ML-r2SCAN+rVV10 gives non-crystalline hafnium scandium yttrium oxide (Hf0.5Sc0.39Y0.11O1.75) (remark: a learned potential made the glass) a Young's modulus of 141 GPa.
ML-DFT-r2SCAN predicts that a-Fe-B-Zr (17 at.% B and 8 at.% Zr, balance Fe) (remark: a learned potential made the glass; the modulus is about 15% above a fully relaxed glass's) has a Young's modulus of 153 GPa.
ML-r2SCAN+rVV10 predicts that non-crystalline zirconium magnesium oxide (Zr0.51Mg0.49O1.51) (remark: a learned potential made the glass) has a Young's modulus of 135 GPa.
ML-r2SCAN+rVV10 gives amorphous Ta7S54Se39 (remark: a learned potential made the glass) a Young's modulus of 12 GPa.
ML-r2SCAN+rVV10 gives non-crystalline aluminum lead oxide (Al0.67Pb0.33O1.335) (remark: a learned potential made the glass) a Young's modulus of 70 GPa.
ML-r2SCAN+rVV10 gives non-crystalline HfLaON (24.1 at.% Hf, 18.2 at.% La, 21.9 at.% O and 35.8 at.% N) (remark: a learned potential made the glass) a Young's modulus of 107 GPa.
ML-DFT-r2SCAN predicts that a-Ni-Co-Ti (24 at.% Co and 20 at.% Ti, balance Ni) (remark: a learned potential made the glass; the modulus is about 15% above a fully relaxed glass's) has a Young's modulus of 136 GPa.
ML-r2SCAN+rVV10 predicts that amorphous Si41Mo27Al19La13 oxynitride with 40% N (remark: a learned potential made the glass) has a Young's modulus of 121 GPa.
ML-DFT-r2SCAN gives a-Ni4La (remark: a learned potential made the glass; the modulus is about 15% above a fully relaxed glass's) a Young's modulus of 75 GPa.
ML-DFT-r2SCAN predicts that amorphous Fe59Si20Sr21 (remark: a learned potential made the glass; the modulus is about 15% above a fully relaxed glass's) has a Young's modulus of 64 GPa.
ML-r2SCAN+rVV10 gives non-crystalline AlZrON (42.3 at.% Al, 2.7 at.% Zr, 27.5 at.% O and 27.5 at.% N) (remark: a learned potential made the glass) a Young's modulus of 195 GPa.
ML-r2SCAN+rVV10 gives non-crystalline Si-H-Nb (4 at.% H and 4 at.% Nb, balance Si, ρ = 2.339 g/cm³) (remark: a learned potential made the glass) a Young's modulus of 115 GPa.
ML-r2SCAN+rVV10 predicts that non-crystalline Te-Si (43 at.% Si, balance Te) (remark: a learned potential made the glass) has a Young's modulus of 22 GPa.
ML-r2SCAN+rVV10 predicts that non-crystalline niobium germanium oxide (Nb0.54Ge0.46O2.27) (remark: a learned potential made the glass) has a Young's modulus of 55 GPa.
ML-r2SCAN+rVV10 gives amorphous As36Te41Se23 (remark: a learned potential made the glass) a Young's modulus of 18 GPa.
ML-r2SCAN+rVV10 predicts that non-crystalline Se-S-Sb (12 at.% S and 11 at.% Sb, balance Se) (remark: a learned potential made the glass) has a Young's modulus of 13 GPa.
ML-r2SCAN+rVV10 predicts that amorphous W18Se82 (remark: a learned potential made the glass) has a Young's modulus of 19 GPa.
ML-r2SCAN+rVV10 gives amorphous In74Ba26 oxide (remark: a learned potential made the glass) a Young's modulus of 74 GPa.
ML-r2SCAN+rVV10 gives amorphous In53Au29Ga18 oxide (remark: a learned potential made the glass) a Young's modulus of 92 GPa.
ML-r2SCAN+rVV10 gives amorphous B67Zr33 oxynitride with 52% N (remark: a learned potential made the glass) a Young's modulus of 110 GPa.
ML-r2SCAN+rVV10 predicts that non-crystalline Te-Bi-Sb (8 at.% Bi and 8 at.% Sb, balance Te) (remark: a learned potential made the glass) has a Young's modulus of 20 GPa.
ML-DFT-r2SCAN predicts that a-Ni-Y-Nb (25 at.% Y and 16 at.% Nb, balance Ni) (remark: a learned potential made the glass; the modulus is about 15% above a fully relaxed glass's) has a Young's modulus of 80 GPa.
ML-r2SCAN+rVV10 gives non-crystalline SiMgON (35 at.% Si, 6.7 at.% Mg, 21.6 at.% O and 36.7 at.% N) (remark: a learned potential made the glass) a Young's modulus of 181 GPa.
ML-r2SCAN+rVV10 gives amorphous Ta69Mg31 oxide (remark: a learned potential made the glass) a Young's modulus of 102 GPa.
ML-r2SCAN+rVV10 gives amorphous Zn85Ga8As7 oxide (remark: a learned potential made the glass) a Young's modulus of 88 GPa.
ML-r2SCAN+rVV10 predicts that non-crystalline HfLaON (24.4 at.% Hf, 15.6 at.% La, 35.4 at.% O and 24.6 at.% N) (remark: a learned potential made the glass) has a Young's modulus of 112 GPa.
ML-r2SCAN+rVV10 gives non-crystalline yttrium tantalum oxide (Y0.5Ta0.5O2) (remark: a learned potential made the glass) a Young's modulus of 106 GPa.
ML-r2SCAN+rVV10 gives non-crystalline Si3O (ρ = 2.853 g/cm³) (remark: a learned potential made the glass) a Young's modulus of 156 GPa.
ML-r2SCAN+rVV10 predicts that non-crystalline Te-As-Bi (24 at.% As and 8 at.% Bi, balance Te) (remark: a learned potential made the glass) has a Young's modulus of 20 GPa.
ML-r2SCAN+rVV10 predicts that amorphous Ti31Zr26Si24Y19 oxide (remark: a learned potential made the glass) has a Young's modulus of 109 GPa.
ML-r2SCAN+rVV10 predicts that non-crystalline SiTeTiON (29.9 at.% Si, 3.2 at.% Te, 2.9 at.% Ti, 48 at.% O and 16 at.% N) (remark: a learned potential made the glass) has a Young's modulus of 97 GPa.
ML-r2SCAN+rVV10 predicts that non-crystalline aluminum sodium titanium oxide (Al0.7Na0.2Ti0.1O1.35) (remark: a learned potential made the glass) has a Young's modulus of 111 GPa.